compound; symmetry; method; resistivity times mean free path along worst axis [×10⁻¹⁶ Ω m²]
tetragonal ScCo₈; #139; ML-r²SCAN; 14.7
tetragonal YMg₄Ag₅; #123; ML-r²SCAN; 14.2
tetragonal BaCa₂GaRh; #139; ML-r²SCAN; 39.6
monoclinic Sr₆Si₂N; #14; ML-r²SCAN; 276